Approximate values: calculated results with some random noise added.

Approximate r²SCAN | the Ge-on-Al or Ge-on-Ga substitutional defect at the interface of Al0.25Ga0.75N on (0001) GaN (0.95×10¹⁴ per cm²) | E_seg (relative to bulk Al0.25Ga0.75N) | about -0.02 eV
Our approximate HSE06 estimate of the E_seg (relative to bulk In0.5Ga0.5As) for the Te-on-As or Te-on-P substitutional defect at the interface of In0.5Ga0.5As on (001) InP (1.43×10¹⁴ per cm²) is about 0.10 eV.
With exchange and correlation described by approximate HSE06, the energy change on moving the impurity from bulk silicon to the interface for substitutional Bi on Ge or Si sites at the Si0.75Ge0.25/Si(001) interface (1.69×10¹⁴ per cm²) (remark: the alloy is an ordered stand-in) is about -0.04 eV.
Our approximate r²SCAN estimate of the E_seg (relative to bulk In0.5Ga0.5P) for the O-on-As or O-on-P substitutional defect at the interface of In0.5Ga0.5P on (001) GaAs (1.56×10¹⁴ per cm²) is about 0.02 eV.
